TiInGa3CoPd2 (C2/m, no. 12); ML-DFT-r2SCAN; energy of formation: -0.41 eV per atom
nickel containing dissolved scandium at 650 kelvin; ML-DFT-r2SCAN; free energy of segregation to grain boundaries: -0.93 eV
K4P2O5Se2 (C2/m, no. 12); ML-DFT-HSE06; predicted band gap: 4.32 eV
Zn(0001)/rutile-type GeO2(110); ML-r2SCAN+rVV10 with HSE06 band edges; electron barrier: 0.22 eV
P63/mmc Ru(0001) on I4/mmm Ba2ZrO4(001); ML-r2SCAN+rVV10 with HSE06 band edges (remark: this method failed a lab check); electron barrier: 1.39 eV
a-SiO2/a-HfO2 interface with Al–Tl oxide interlayer (cation ratio 75:25); ML-DFT-r2SCAN (remark: a learned potential made the glass; this method failed a lab check; the HfO2 is largely crystalline); threshold shift: -0.313 V
Ba2TiOS3 (P3121); ML-DFT-r2SCAN; predicted band gap: 2.55 eV
LiEr3Sn2 (Cmmm, no. 65), neutral v_{Sn} defect, μ_Sn at the Sn-rich limit; ML-DFT-r2SCAN; defect formation energy: 3.34 eV